formula & space group & case & method & remark & result \\
\hline
ZrTi7N8 & Fm-3m & N migration by the vacancy mechanism, path: the easiest & ML-r²SCAN on a learned potential's paths & - & migration barrier 3.28 eV \\
Au3W5Rh4Al3O30 & P1 & - & ML-DFT-HSE06 & - & estimated band gap 1.75 eV \\
Y4GeO8 & Pnma & Zr on Y's site & ML-r²SCAN with HSE06 band edges & further charges may be stable & transition level above valence band (+1/0) 4.33 eV \\
BeZnGe2Sb4 & P-4 & Sb vacancy & ML-DD-RSH-CAM & further charges may be stable & transition level above valence band (0/-1) 0.12 eV \\
SiC(110) [F-43m]/NaTmS2(10-14) [R-3m] & - & - & ML-r²SCAN+rVV10 with HSE06 band edges & 4f levels left out & valence offset (film less substrate) 0.53 eV \\
amorphous Al68Ti20Zr12 oxide & - & - & ML-r²SCAN+rVV10 & a learned potential made the glass & Young's modulus 151 GPa \\
double-layer Cu2Sb(OH)3 & - & - & ML-r²SCAN+rVV10 & this method failed a lab check & work of separation 0.552 J/m² \\
ZnGeP2 & P-4m2 & (100) surface, from the bulk band edges & ML-DFT-r2SCAN & - & ionization potential 5.23 eV \\
AgGaSe2O8 & C2/m & - & ML-DFT-r2SCAN & - & hole mass 5.5 m_e \\
LaZrPd2 & C2/m & - & ML-r²SCAN, quasi-harmonic to first order & - & mean linear thermal expansion at 300 K by r2SCAN 10.7 10⁻⁶/K \\
Sr4P2O & I4/mmm & H_i & an ML model of the study of a defect (r²SCAN, against HSE06's band edges) & further charges may be stable & defect's formation energy in mid-gap, under the growth that favours it 0.85 eV \\
SnZrCaBaO6 & F-43m & (110) facet & ML-DFT-r2SCAN & - & surface energy 1.37 J/m2 \\
K2Te(110) [Fm-3m]/Tl2PtCl6(100) [Fm-3m] & - & - & ML-r²SCAN+rVV10 with HSE06 band edges & - & valence offset (film less substrate) 1.80 eV \\
U3MgK2O11 & R-3c & at 300 kelvin & ML-r²SCAN+U & - & isotopically pure lattice thermal conductivity 2.46 W/(m K) \\
amorphous silicon aluminum oxynitride (Si0.97Al0.03O1.055N0.62) & - & - & ML-DFT-HSE06 & a learned potential made the glass & estimated gap with tail states 4.65 eV \\
ZrHf2SnN4 & Imma & - & ML-DFT-HSE06 & - & estimated band gap 0.00 eV \\